# Machine-learning estimates for possibly hypothetical materials

single-layer antimonene/NiSi2(111); ML-r2SCAN+rVV10; work of separation without relaxation 0.8 J/m²
a-Zr–Nb–Bi–O (19.2 at.% Zr, 8.8 at.% Nb, 4.6 at.% Bi and 67.4 at.% O); ML-r²SCAN (remark: a learned potential made the glass); DC dielectric constant 25
Yb2Ni4RuGe3 [P-4m2, #115]; ML-r²SCAN; formation energy -0.5 eV/atom
a-Fe2Hf2O7/4H-SiC interface; ML-r2SCAN with hybrid band edges (remark: a learned potential made the glass; this method failed a lab check); electron injection barrier 0.3 eV
MoP/BeTe(001) interface; ML-r2SCAN with HSE06 band edges (remark: this method failed a lab check); n-type Schottky barrier height 2.0 eV
a-Si–Hf–O–N (30 at.% Si, 5.3 at.% Hf, 53.1 at.% O and 11.7 at.% N); ML-r2SCAN+rVV10 (remark: a learned potential made the glass); formation energy per atom -2.7 eV/atom
Ga(010) on top of rhombohedral perovskite-type LaAlO3(11−20); ML-r2SCAN+rVV10 with HSE06 band edges; n-type Schottky barrier height 1.4 eV
PdIn/Ge(111) interface; ML-r2SCAN with HSE06 band edges (remark: this method failed a lab check); n-type Schottky barrier height 0.7 eV
amorphous SiO2/HfO2 with an oxide layer of 75% Zr and 25% Sc; ML-r²SCAN (remark: a learned potential made the glass; this method failed a lab check; the HfO2 is largely crystalline); gate threshold voltage shift -0.09 V
Sc2MoO5 [P4_2/m, #84]; ML-r²SCAN; formation energy -3.1 eV/atom
single-layer PdS2/RhTe2; ML-r2SCAN+rVV10; work of separation without relaxation 0.3 J/m²
MgV(CO3)2 [R-3, #148], at 300 K; ML-r2SCAN+U; lattice thermal conductivity κl in the absence of isotopic disorder 17 W/mK
Cu3GeO5 [P6_3/mmc, #194]; ML-r²SCAN (remark: without LO-TO splitting); highest phonon wavenumber at q = 0 (without LO–TO splitting) 791 cm⁻¹
a-ZrO2/crystalline Hf3MnC4 interface; ML-r²SCAN (remark: a learned potential made the glass; this method failed a lab check); effective work function 4.1 eV
CaPd3Al5 [Cmcm, #63], (130) face; ML-RPBE; nitrogen adsorption energy calculated with the RPBE functional -0.9 eV
CaY4 [I4/m, #87]; ML-r²SCAN; plasma energy 1.9 eV
Mg in Ag at 550 K; ML-r²SCAN; free energy of grain boundary segregation -0.1 eV
ZnInAl2AsSe4 [C2, #5]; ML-r2SCAN+rVV10; static k value 9
Ba8ZnSi15S39 [C2, #5]; ML-HSE; predicted Eg 3.6 eV
Al17PN18 [P-6m2]; ML-HSE06+D3; predicted Eg 2.4 eV
ZrGe on AlGaSb2(001); ML-r2SCAN with HSE06 band edges (remark: this method failed a lab check); n-type Schottky barrier height 0.5 eV
CuZn(110) on top of ZrO2(−111) (baddeleyite type); ML-r2SCAN+rVV10 with HSE06 band edges; n-type Schottky barrier height 1.5 eV
CaCrOP2 [Pcca]; ML-r²SCAN; plasma energy 2.3 eV
Zr8Ti3Ge2Te10 [R3m, #160]; ML-r2SCAN+rVV10; shear modulus μ 41 GPa
YCu3Bi2 [P-1, #2]; ML-r²SCAN; bulk elastic modulus 69 GPa
BaNb7Te9 [P4/mmm, #123]; ML-r²SCAN; mean linear CTE at 300 K 12 ppm/K
a-Pr0.8B0.2O1.5/Si interface; ML-r2SCAN with hybrid band edges (remark: a learned potential made the glass; this method failed a lab check; 4f levels left out); electron injection barrier 2.0 eV
fcc copper, isolated Sn impurity; ML-r²SCAN; solution energy referenced to the solute's elemental chemical potential 0.5 eV
Pbcn Rh2S3(001) on I41/amd HfSiO4(110); ML-r2SCAN+rVV10 with HSE06 band edges; VBO (Rh2S3 − HfSiO4) 3.4 eV
a-GeTeSeS (atomic ratio Ge:Te:Se:S = 42:15:21:22); ML-r2SCAN+rVV10 (remark: a learned potential made the glass); formation energy per atom -0.1 eV/atom
CdInAlS4 [I-4, #82]; ML-r2SCAN and PBEsol+U; high-frequency dielectric constant 5.3
a-TaSiSeS (atomic ratio Ta:Si:Se:S = 21:19:38:22); ML-r2SCAN+rVV10 (remark: a learned potential made the glass); mass density 5.0 g/cm3